These calculated values have been blurred a little, so none is exact

monoclinic hafnium dioxide, Sn_Hf–F_i by approximate HSE06 (remark: Sn_Hf–F_i can rearrange into a lower defect; F_i can rearrange into a lower defect) -> E_bind for (Sn_Hf–F_i)′′′ from Sn_Hf′′ + F_i′ (energy cost of separating the pair) 0.13 eV
cubic ordered Si0.5Ge0.5 (F-43m), migration of the Ta interstitial, ordered zinc-blende, charge state 0, unpaired electrons: 1 by approximate r²SCAN (remark: If the spin changes on the way, to 3 unpaired electrons, the barrier in r2SCAN could be as low as 2.05 eV; If the spin changes on the way, to 3 unpaired electrons, the barrier in HSE06 could be as low as 2.01 eV) -> E_mig for 3D diffusion 2.32 eV